## Sc3GaN (Cmcm)
ML-r2SCAN results
density: 4.3 g/cc

## rhombohedral KBS₂ (R-3c), (10-10) surface
ML-r2SCAN results
occupied surface-state energy relative to the VBM: 0.28 eV

## monoclinic Gd₅B₄Cl (P2₁)
ML-vdW-DF3-opt2 results
average volume per atom: 19 Å^3/atom

## monoclinic Y₆SiAs₂S₃ (C2/m)
ML-r2SCAN+rVV10 results
solar-weighted absorptance of an optically thick sample: 61 %

## La3Pd2AgAl3 (P2/c)
ML-r2SCAN results
real part of the dielectric constant at a wavelength of 633 nm: -4

## rhombohedral Mn₂HfTiO₆ (R3)
ML-r2SCAN+U results
F_vib(100 K): 60 meV per atom

## La5Pb2Sb2 (Cmce)
ML-r2SCAN results
volume-normalised absorption cross-section of a small spherical particle in water over 400–700 nm: 15 μm²/μm³

## monoclinic W₂AsO(P₂O₇) (P2₁/c), (010) surface, from the bulk band edges
ML-r2SCAN+U results
EA: 3.3 eV

## η-carbide W₆Ni₆C
ML-r2SCAN results
spin polarization P of the electric current: 3 %

## tetragonal SrCu₂Sb₂O₄C₂ (I4/mmm)
ML-r2SCAN+rVV10 results
solar-weighted absorptance of an optically thick sample: 71 %

## tetragonal KBiTi₂O₆ (I4mm)
ML-r2SCAN results
universal anisotropy: 1.9

## orthorhombic Sr₂Fe₆Si₇GeO₂₄ (I222)
ML-r2SCAN+U and HSE06 results
centre of the most intense infrared absorption band: 957 cm⁻¹